the In₀.₆₈₇₅Al₀.₁₂₅Ga₀.₁₈₇₅As–In₀.₁₈₇₅Ga₀.₈₁₂₅As₀.₁₈₇₅Sb₀.₈₁₂₅ heterointerface grown on GaP₀.₃₇₅Sb₀.₆₂₅(110) was studied in ML-HSE06 + spin-orbit coupling (remark: this method failed a lab check), where its conduction band discontinuity ΔEc (positive if higher in In₀.₁₈₇₅Ga₀.₈₁₂₅As₀.₁₈₇₅Sb₀.₈₁₂₅) equals 0.49 eV.
Within ML-r2SCAN meta-GGA, amorphous 68SiO₂-32SrO (mol%) (remark: a learned potential made the glass) is found to have an E_form of -3.06 eV/atom.